Output of a DFT surrogate for real and hypothetical materials (not simulated directly):

We ran ML-DFT (r2SCAN) on monoclinic PbZrO$_{4}$ (space group P2$_{1}$, No. 4) and found that its rigidity modulus is 64 GPa.

When As on Se's site in Sn2TeSe (space group Pmc21) (in the growth that favours it most) is calculated with ML-r2SCAN with HSE06 band edges (remark: further charges may be stable), the midgap formation energy is 0.26 eV.

We ran ML-r2SCAN with hybrid band edges on amorphous MgO on monolayer WS2 (remark: a learned potential made the glass; this method failed a lab check) and found that its conduction-edge offset (barrier for electrons) is 2.62 eV.

We ran ML-HSE06+SOC on the interface of Al$_{0.1875}$Ga$_{0.8125}$As$_{0.8125}$P$_{0.1875}$ with InP$_{0.6875}$As$_{0.3125}$, pseudomorphic on GaAs(001) (remark: this method failed a lab check) and found that its conduction band discontinuity ΔE$_{c}$ (positive if higher in the second layer) is -0.51 eV.